Within ML-r2SCAN+rVV10, P42/mnm IrO2(110) on P63/mmc Cd(10-11), fit 4 (remark: this method failed a lab check) is found to have a work of separation of 2.10 J/m².
SrCuCl₄ (Cmc2₁) was studied in ML-r2SCAN, where its shear modulus equals 11.6 GPa.
Hg0.6875Mg0.3125Se/GaSb on InP(001) was studied in ML-HSE06 + spin-orbit coupling (remark: this method failed a lab check), where its hole barrier from the first layer into the second equals -1.21 eV.
Ti₄₃W₂₉Hf₂₈ glass was studied in ML-r2SCAN (remark: a learned potential made the glass), where its formation energy equals 0.17 eV/atom.
Within ML-r2SCAN, amorphous 85.9SiO₂-4.7Sc₂O₃-9.4TiO₂ (mol%) (remark: a learned potential made the glass) is found to have a formation energy of -2.99 eV/atom.
Within ML-r2SCAN on a learned potential's paths, V_{O} migration in Y₆MoO₁₂ (R3̄) (ion charge: -2, path: the easiest) is found to have a migration barrier of 0.97 eV.
YScTeS₆ (P6₃mc) (at 300 K) was studied in ML-r2SCAN, where its isotopically pure lattice thermal conductivity equals 2.88 W/(m K).
Within ML-r2SCAN, the (210) surface of ThV2O7 (Pa-3) is found to have a surface energy of 0.69 J/m2.
Within ML-r2SCAN, amorphous Al₀.₅₉Si₀.₄₁O₀.₈₈₈N₀.₅₄₄ (remark: a learned potential made the glass) is found to have a formation energy of -2.26 eV/atom.
Within ML-r2SCAN, the (201) surface of Ir₂Al (P4₂/mnm) is found to have a work function of 5.04 eV.
Within ML-r2SCAN, Ca₁₀Ti₃In₂Co₃NiW₂ (P4/mmm) is found to have a phonon-limited resistivity at 300 K of 57 μΩ cm.
IrO2 on SiGe(001) was studied in ML-r2SCAN, where its interface energy equals -4.04 J/m².
Within ML-r2SCAN+rVV10, Li2AgGdBr6 (P21/c) is found to have a predicted band gap of 2.63 eV.
Within ML-r2SCAN+rVV10, the (101) surface of Li5In10As (P4/mmm) is found to have a work function of 3.81 eV.
Within ML-r2SCAN+rVV10, Rb₃Ag₂InS₄ (P2₁/c) (temperature: 300) is found to have a mean lattice thermal conductivity with one isotope of each element at 300 K by the Boltzmann equation in r2SCAN of 0.37 W/(m K).
Within ML-r2SCAN, amorphous SiO₂/HfO₂ with a mixed-oxide dipole layer (50% Ca, 50% Tb) (remark: a learned potential made the glass; this method failed a lab check; the HfO2 is largely crystalline) is found to have a threshold shift of -0.675 V.
Within ML-r2SCAN, LiBC₂O₆ (C2) is found to have a mean electron effective mass of 2.35 m_e.
Cr3Si3Al (P4/mbm) was studied in ML-r2SCAN, where its plasma frequency equals 2.13 eV.
Within ML-HSE06, Nd2CaO4 (P-1) is found to have an electronic permittivity of 3.75.
the Cu₃Au (111)/1L tin monosulfide junction was studied in ML-r2SCAN+rVV10 with HSE06 band edges (remark: this method failed a lab check), where its electron barrier equals 1.00 eV.
Within ML-r2SCAN and r2SCAN+rVV10, RhS₆Br₃ (R3̄c) is found to have an electronic permittivity of 5.84.
TaV₃ (P4/mmm) was studied in ML-r2SCAN, where its phonon-limited resistivity at 300 K equals 40.7 μΩ cm.
the WNi₄/zinc telluride (001) interface was studied in ML-r2SCAN with HSE06 band edges (remark: this method failed a lab check), where its electron barrier equals 1.49 eV.
Within ML-r2SCAN, Mg10Fe6Co4B5Sb10 (F222) is found to have a shear modulus of 49 GPa.
InP0.9375Sb0.0625/GaAs0.9375Sb0.0625 on InP(001) was studied in ML-HSE06 + spin-orbit coupling (remark: this method failed a lab check), where its electron barrier from the first layer into the second equals -0.08 eV.
a film of cesium fluoride (100) on copper zinc germanium sulfide (110) was studied in ML-r2SCAN+rVV10 (remark: this method failed a lab check), where its work of separation equals 0.36 J/m².
the InGaAs₂/P₀.₆Al₀.₄O₂.₁ interface was studied in ML-r2SCAN with hybrid band edges (remark: a learned potential made the glass; this method failed a lab check), where its electron barrier equals 4.80 eV.
Bi₂MnSe₄ (C2/m) was studied in ML-r2SCAN, where its shear modulus equals 14.8 GPa.
The (100) surface of HgBe₃Te₄ (C2) was studied in ML-r2SCAN, where its surface energy equals 0.34 J/m2.
La₃In₂Ga₄ (C2/m) was studied in ML-r2SCAN, where its shear modulus equals 46.8 GPa.
the vanadium ditelluride/1L hafnium diselenide junction was studied in ML-r2SCAN+rVV10, where its unrelaxed work of separation equals 0.27 J/m².
the junction between zinc selenide and AlGaAs (Al content 12.5%) grown on GaAs(001) was studied in ML-HSE06 + spin-orbit coupling (remark: this method failed a lab check), where its electron barrier from the first layer into the second equals -0.01 eV.